# Properties predicted by machine learning for real and hypothetical materials (not calculations)

[ML-r2SCAN+rVV10] BaSnO3(100) (Pm-3m) deposited on ErNiSb(110) (F-43m), lattice match 2 (remark: this method failed a lab check): work of separation = 2.13 J/m2
[ML-r²SCAN] Sn3CuMn2 (Cmmm): elastic shear modulus = 42.3 GPa
[ML-r2SCAN+rVV10] PbZrO3(100) (Pbam) deposited on Nb2O5(100) (C2/c) (remark: this method failed a lab check): work of separation = 0.81 J/m2
[ML-RPBE] Ga2Pd5Hf (I4/mmm), (105) surface plane: ΔE_CO* (RPBE) = -0.99 eV
[ML-r2SCAN+rVV10 with HSE06 band edges] matlockite-type LaOCl(001) covered by Pd(111): n-type barrier height = 2.24 eV
[ML-r2SCAN+rVV10 with HSE06 band edges] Ti(10-10)/HfSe2 monolayer junction (remark: this method failed a lab check): n-type barrier height = 0.37 eV
[ML-r²SCAN] ordered Ba2In0.75Ga0.25N2 (P63/mmc): elastic shear modulus = 24.3 GPa
[ML-r²SCAN] Mg2B2O5 (P1), (101) surface, from the bulk band edges: VBM depth below vacuum = 6.80 eV
[ML-r²SCAN] Rb2GaMoO8P (Ibca) (remark: without LO-TO splitting): ω_max(Γ) = 1116 cm⁻¹
[ML-HSE06] Ca2CrTaO6 (P4/mmm): predicted band gap = 2.96 eV
[ML-r2SCAN+rVV10] non-crystalline aluminum silicon titanium oxide (Al0.55Si0.34Ti0.11O1.725) (remark: a learned potential made the glass): Young's modulus of elasticity = 108 GPa
[ML-r²SCAN] ZrGa2 in contact with GaN(10-10): areal energy density of the interface = 1.10 J/m2
[ML-r²SCAN] Pt16Ru2CoIn3Y4 (R-3m): formation energy = -0.70 eV/atom
[ML-r²SCAN] SnIn2O5 (Pnma) (remark: without LO-TO splitting): ω_max(Γ) = 763 cm⁻¹
[ML-r2SCAN+rVV10 with HSE06 band edges] P213 PtAl(100) on P63/mmc InGaO3(0001) (remark: this method failed a lab check): n-type barrier height = -0.13 eV
[ML-r²SCAN] Ca2K3SbO6 (C2/m): incompressibility = 82 GPa
[ML-r²SCAN] amorphous Zr53As25Zn15Si7 oxide (remark: a learned potential made the glass): total dielectric constant (electronic + ionic) = 15.9
[ML-r2SCAN+rVV10] OsPd3WCl2O6 (C2/m): predicted band gap = 0.16 eV
[ML-HSE06] Tc3La2O9 (P-3c1): predicted band gap = 2.76 eV
[ML-r²SCAN] Rh2PbIn (R-3m), (0001) surface plane: specific surface energy = 0.79 J/m2
[ML-r²SCAN] GaIr2Sc4 (R-3m): incompressibility = 117 GPa
[ML-HSE06+SOC] AlAs/Cd0.4375Mg0.5625S0.0625Se0.9375 on InP(001) (remark: this method failed a lab check): VBM of AlAs relative to Cd0.4375Mg0.5625S0.0625Se0.9375 = 1.05 eV
[ML-r2SCAN with HSE06 band edges] ordered Ga0.5Al1.5O3 (R-3), substitutional Bi on the Al site (remark: further charges may be stable): trap level Et − Ev (0/-) = 6.03 eV
[ML-HSE06 on a learned potential's paths] MoTe2 (Cmce), vacancy-mediated Te self-diffusion, path: the easiest: barrier height for migration = 1.22 eV